amorphous Y0.6Hf0.4O1.7 on monolayer WSe2
functional: ML-r²SCAN with hybrid band edges
remark: a learned potential made the glass; this method failed a lab check
conduction band offset (CBO, Y$_{0.6}$Hf$_{0.4}$O$_{1.7}$ minus WSe$_{2}$): 2.5 eV

La$_{0.8}$Ga$_{0.2}$O$_{1.29}$N$_{0.14}$–gallium nitride interface
functional: ML-r²SCAN with hybrid band edges
remark: a learned potential made the glass; this method failed a lab check
conduction band offset (CBO, La$_{0.8}$Ga$_{0.2}$O$_{1.29}$N$_{0.14}$ minus GaN): 1.4 eV

Be$_{0.6}$Ga$_{0.4}$O$_{1.2}$–gallium nitride interface
functional: ML-r²SCAN with hybrid band edges
remark: a learned potential made the glass; this method failed a lab check
conduction band offset (CBO, Be$_{0.6}$Ga$_{0.4}$O$_{1.2}$ minus GaN): 1.6 eV

amorphous Zn0.9Al0.1O1.05 on monolayer WSe2
functional: ML-r²SCAN with hybrid band edges
remark: a learned potential made the glass; this method failed a lab check
conduction band offset (CBO, Zn$_{0.9}$Al$_{0.1}$O$_{1.05}$ minus WSe$_{2}$): -0.1 eV

Dy$_{0.7}$Ba$_{0.3}$O$_{1.35}$–4H-SiC interface
functional: ML-r²SCAN with hybrid band edges
remark: a learned potential made the glass; this method failed a lab check; 4f levels left out
conduction band offset (CBO, Dy$_{0.7}$Ba$_{0.3}$O$_{1.35}$ minus 4H-SiC): -0.3 eV

Zr$_{0.9}$Pr$_{0.1}$O$_{1.95}$–SiGe interface
functional: ML-r²SCAN with hybrid band edges
remark: a learned potential made the glass; this method failed a lab check; 4f levels left out
conduction band offset (CBO, Zr$_{0.9}$Pr$_{0.1}$O$_{1.95}$ minus SiGe): 1.6 eV

Be$_{0.6}$Ta$_{0.4}$O$_{1.6}$–monolayer molybdenum disulfide interface
functional: ML-r²SCAN with hybrid band edges
remark: a learned potential made the glass; this method failed a lab check
conduction band offset (CBO, Be$_{0.6}$Ta$_{0.4}$O$_{1.6}$ minus MoS$_{2}$): 1.9 eV

amorphous CaO on 4H-SiC
functional: ML-r²SCAN with hybrid band edges
remark: a learned potential made the glass; this method failed a lab check
conduction band offset (CBO, CaO minus 4H-SiC): -0.6 eV

amorphous Zr1O1.45N0.36 on InAlAs2
functional: ML-r²SCAN with hybrid band edges
remark: a learned potential made the glass; this method failed a lab check
conduction band offset (CBO, Zr$_{1}$O$_{1.45}$N$_{0.36}$ minus InAlAs$_{2}$): 0.9 eV

V$_{0.8}$Zr$_{0.2}$O$_{2.4}$–monolayer molybdenum disulfide interface
functional: ML-r²SCAN with hybrid band edges
remark: a learned potential made the glass; this method failed a lab check
conduction band offset (CBO, V$_{0.8}$Zr$_{0.2}$O$_{2.4}$ minus MoS$_{2}$): 0.3 eV

Mg$_{0.7}$Hf$_{0.3}$O$_{1.3}$–InGaSb$_{2}$ interface
functional: ML-r²SCAN with hybrid band edges
remark: a learned potential made the glass; this method failed a lab check
conduction band offset (CBO, Mg$_{0.7}$Hf$_{0.3}$O$_{1.3}$ minus InGaSb$_{2}$): 2.8 eV

Hf$_{0.7}$Al$_{0.3}$O$_{1.85}$–Si$_{3}$Ge interface
functional: ML-r²SCAN with hybrid band edges
remark: a learned potential made the glass; this method failed a lab check
conduction band offset (CBO, Hf$_{0.7}$Al$_{0.3}$O$_{1.85}$ minus Si$_{3}$Ge): 1.9 eV

aluminum nitride–germanium interface
functional: ML-r²SCAN with hybrid band edges
remark: a learned potential made the glass; this method failed a lab check
conduction band offset (CBO, AlN minus Ge): 1.6 eV

B$_{0.6}$Al$_{0.4}$O$_{0.91}$N$_{0.39}$–4H-SiC interface
functional: ML-r²SCAN with hybrid band edges
remark: a learned potential made the glass; this method failed a lab check
conduction band offset (CBO, B$_{0.6}$Al$_{0.4}$O$_{0.91}$N$_{0.39}$ minus 4H-SiC): 2.1 eV

Ti$_{0.7}$Y$_{0.3}$O$_{1.85}$–gallium nitride interface
functional: ML-r²SCAN with hybrid band edges
remark: a learned potential made the glass; this method failed a lab check
conduction band offset (CBO, Ti$_{0.7}$Y$_{0.3}$O$_{1.85}$ minus GaN): 0.8 eV

Sr$_{0.6}$Ta$_{0.4}$O$_{1.6}$–gallium nitride interface
functional: ML-r²SCAN with hybrid band edges
remark: a learned potential made the glass; this method failed a lab check
conduction band offset (CBO, Sr$_{0.6}$Ta$_{0.4}$O$_{1.6}$ minus GaN): 1.8 eV

MgO$_{0.86}$N$_{0.1}$–silicon interface
functional: ML-r²SCAN with hybrid band edges
remark: a learned potential made the glass; this method failed a lab check
conduction band offset (CBO, Mg$_{1}$O$_{0.86}$N$_{0.1}$ minus Si): 0.8 eV

In$_{0.6}$Si$_{0.4}$O$_{1.7}$–indium arsenide interface
functional: ML-r²SCAN with hybrid band edges
remark: a learned potential made the glass; this method failed a lab check
conduction band offset (CBO, In$_{0.6}$Si$_{0.4}$O$_{1.7}$ minus InAs): 1.5 eV

Dy$_{0.9}$Al$_{0.1}$O$_{1.09}$N$_{0.27}$–germanium interface
functional: ML-r²SCAN with hybrid band edges
remark: a learned potential made the glass; this method failed a lab check; 4f levels left out
conduction band offset (CBO, Dy$_{0.9}$Al$_{0.1}$O$_{1.09}$N$_{0.27}$ minus Ge): 2.1 eV

Ge$_{0.6}$Ba$_{0.4}$O$_{1.6}$–gallium nitride interface
functional: ML-r²SCAN with hybrid band edges
remark: a learned potential made the glass; this method failed a lab check
conduction band offset (CBO, Ge$_{0.6}$Ba$_{0.4}$O$_{1.6}$ minus GaN): 1.3 eV

LuO$_{1.09}$N$_{0.27}$–silicon interface
functional: ML-r²SCAN with hybrid band edges
remark: a learned potential made the glass; this method failed a lab check
conduction band offset (CBO, Lu$_{1}$O$_{1.09}$N$_{0.27}$ minus Si): 1.3 eV

P$_{0.7}$Ta$_{0.3}$O$_{2.5}$–gallium nitride interface
functional: ML-r²SCAN with hybrid band edges
remark: a learned potential made the glass; this method failed a lab check
conduction band offset (CBO, P$_{0.7}$Ta$_{0.3}$O$_{2.5}$ minus GaN): 2.9 eV

amorphous Y1O0.91N0.39 on Si
functional: ML-r²SCAN with hybrid band edges
remark: a learned potential made the glass; this method failed a lab check
conduction band offset (CBO, Y$_{1}$O$_{0.91}$N$_{0.39}$ minus Si): 1.0 eV

Mg$_{0.8}$Si$_{0.2}$O$_{1.2}$–monolayer tungsten diselenide interface
functional: ML-r²SCAN with hybrid band edges
remark: a learned potential made the glass; this method failed a lab check
conduction band offset (CBO, Mg$_{0.8}$Si$_{0.2}$O$_{1.2}$ minus WSe$_{2}$): 2.4 eV

Si$_{0.6}$Nb$_{0.4}$O$_{1.6}$N$_{0.4}$–gallium nitride interface
functional: ML-r²SCAN with hybrid band edges
remark: a learned potential made the glass; this method failed a lab check
conduction band offset (CBO, Si$_{0.6}$Nb$_{0.4}$O$_{1.6}$N$_{0.4}$ minus GaN): 1.3 eV

Hf$_{0.8}$Sr$_{0.2}$O$_{1.1}$N$_{0.47}$–4H-SiC interface
functional: ML-r²SCAN with hybrid band edges
remark: a learned potential made the glass; this method failed a lab check
conduction band offset (CBO, Hf$_{0.8}$Sr$_{0.2}$O$_{1.1}$N$_{0.47}$ minus 4H-SiC): 0.3 eV

indium oxide–SiGe interface
functional: ML-r²SCAN with hybrid band edges
remark: a learned potential made the glass; this method failed a lab check
conduction band offset (CBO, In$_{2}$O$_{3}$ minus SiGe): -1.3 eV

Sn$_{0.7}$Ta$_{0.3}$O$_{2.15}$–gallium nitride interface
functional: ML-r²SCAN with hybrid band edges
remark: a learned potential made the glass; this method failed a lab check
conduction band offset (CBO, Sn$_{0.7}$Ta$_{0.3}$O$_{2.15}$ minus GaN): -0.3 eV

Sc$_{0.9}$Nb$_{0.1}$O$_{1.6}$–SiGe$_{3}$ interface
functional: ML-r²SCAN with hybrid band edges
remark: a learned potential made the glass; this method failed a lab check
conduction band offset (CBO, Sc$_{0.9}$Nb$_{0.1}$O$_{1.6}$ minus SiGe$_{3}$): 2.0 eV

Ge$_{0.8}$Ta$_{0.2}$O$_{2.1}$–3C-SiC interface
functional: ML-r²SCAN with hybrid band edges
remark: a learned potential made the glass; this method failed a lab check
conduction band offset (CBO, Ge$_{0.8}$Ta$_{0.2}$O$_{2.1}$ minus 3C-SiC): 1.2 eV

Sc$_{0.9}$Ti$_{0.1}$O$_{1.13}$N$_{0.28}$–gallium arsenide interface
functional: ML-r²SCAN with hybrid band edges
remark: a learned potential made the glass; this method failed a lab check
conduction band offset (CBO, Sc$_{0.9}$Ti$_{0.1}$O$_{1.13}$N$_{0.28}$ minus GaAs): 1.4 eV

Ti$_{0.7}$Si$_{0.3}$O$_{1.71}$N$_{0.19}$–4H-SiC interface
functional: ML-r²SCAN with hybrid band edges
remark: a learned potential made the glass; this method failed a lab check
conduction band offset (CBO, Ti$_{0.7}$Si$_{0.3}$O$_{1.71}$N$_{0.19}$ minus 4H-SiC): 0.0 eV